Formula; Functional; Remark; CBO (β-Al0.75In0.5Ga0.75O3 relative to β-Al0.75Ga1.25O3) [eV]
β-Al0.75Ga1.25O3/β-Al0.75In0.5Ga0.75O3 on β-Al1.5Ga0.5O3(−201); an ML model of a dielectric-dependent hybrid with spin–orbit coupling; this method failed a lab check; -0.59